Within ML-DD-RSH-CAM, a V_O center in cubic ordered BaZr0.5Ti0.5O3 in Fm-3m (remark: further charges may be stable) is found to have a transition level above valence band (+1/0) of 4.51 eV.
A Zn_As center in tetragonal ZnTeAs in P4_32_12 was studied in ML-HSE06 hybrid DFT (remark: further charges may be stable), where its transition level above valence band (+1/0) equals 0.58 eV.
A Cr_Mg center in spinel magnesium scandium sulfide was studied in ML-r²SCAN with HSE06 band edges (remark: further charges may be stable), where its transition level above valence band (+1/0) equals 1.15 eV.
Within ML-DD-RSH-CAM, a Zn_Te center in cubic ordered Hg0.75Zn0.25Te in P-43m (remark: further charges may be stable) is found to have a transition level above valence band (+1/0) of 0.57 eV.
A N_O center in monoclinic Sr2In2O5 in C2/m was studied in ML-HSE06 hybrid DFT (remark: further charges may be stable), where its transition level above valence band (+1/0) equals 0.52 eV.
Within ML-r²SCAN with HSE06 band edges, a Nb_Zr center in cubic Ca4ZrN4 in P-43m (remark: further charges may be stable) is found to have a transition level above valence band (+1/0) of 2.45 eV.
A Sr_i center in orthorhombic Sr2Sn in Pnma was studied in ML-r²SCAN with HSE06 band edges (remark: further charges may be stable), where its transition level above valence band (+1/0) equals 0.58 eV.
Within ML-r2SCAN meta-GGA, a V_O center in tetragonal TiO2 (titania) in P4_2/mnm (remark: further charges may be stable) is found to have a transition level above valence band (+1/0) of 3.28 eV.
Within ML-r²SCAN+rVV10 with HSE06 band edges, a Se_As center in orthorhombic GaAsSe in Pnma (remark: further charges may be stable) is found to have a transition level above valence band (+1/0) of 1.17 eV.
Within ML-HSE06 hybrid DFT, a Sb_Si center in tetragonal SiS2 (silicon disulfide) in I-42d (remark: further charges may be stable) is found to have a transition level above valence band (+1/0) of 2.05 eV.
Within ML-HSE06 hybrid DFT, an Ir_Ge center in orthorhombic Li2GeO3 (lithium metagermanate) in Cmc2_1 (remark: further charges may be stable) is found to have a transition level above valence band (+1/0) of 2.14 eV.
Interstitial O in Sn2MgO6 in P42/mnm was studied in ML-r²SCAN with HSE06 band edges (remark: further charges may be stable), where its transition level above valence band (+1/0) equals 0.77 eV.
Within ML-r²SCAN with HSE06 band edges, N on O's site in MgCO3 in R-3c (remark: further charges may be stable) is found to have a transition level above valence band (+1/0) of 1.07 eV.
Within ML-r²SCAN with HSE06 band edges, a Eu_Zn center in monoclinic ordered Mg2.5Zn0.5Sb2 in Pm (remark: further charges may be stable) is found to have a transition level above valence band (+1/0) of 0.17 eV.
Sb vacancy in Ba2MgSb2 in Ibam was studied in ML-HSE06 hybrid DFT (remark: further charges may be stable), where its transition level above valence band (+1/0) equals 1.14 eV.
Within ML-DD-RSH-CAM, a V_Li center in monoclinic Sr9Li2Zn4O14 in C2/m (remark: further charges may be stable) is found to have a transition level above valence band (+1/0) of 1.25 eV.
Within ML-HSE06 hybrid DFT, S vacancy in HoSH in R-3m (remark: further charges may be stable; 4f levels left out) is found to have a transition level above valence band (+1/0) of 2.35 eV.
Within ML-r²SCAN with HSE06 band edges, Hf on Al's site in GaAl2N3 in Cc (remark: further charges may be stable) is found to have a transition level above valence band (+1/0) of 4.43 eV.
A Mo_Ag center in tetragonal Y4CrAgMo2O14 in I-4m2 was studied in ML-r²SCAN with HSE06 band edges (remark: further charges may be stable), where its transition level above valence band (+1/0) equals 2.33 eV.
Within ML-HSE06 hybrid DFT, a F_P center in tetragonal ordered InAs0.5P0.5 in P-4m2 (remark: further charges may be stable) is found to have a transition level above valence band (+1/0) of 0.70 eV.
Within ML-r²SCAN+rVV10 with HSE06 band edges, Co on Te's site in K2Te in Fm-3m (remark: further charges may be stable) is found to have a transition level above valence band (+1/0) of 1.17 eV.
A N_C center in triclinic C24H26N8 in P-1 was studied in ML-DD-RSH-CAM (remark: further charges may be stable), where its transition level above valence band (+1/0) equals 1.64 eV.
A Mo_V center in tetragonal BiVO4 (bismuth orthovanadate) in I4_1/a was studied in ML-HSE06 hybrid DFT (remark: further charges may be stable), where its transition level above valence band (+1/0) equals 2.71 eV.
A Cd_i center in trigonal ordered Mg0.5Cd0.5Te in P3m1 was studied in ML-HSE06 hybrid DFT (remark: further charges may be stable), where its transition level above valence band (+1/0) equals 1.54 eV.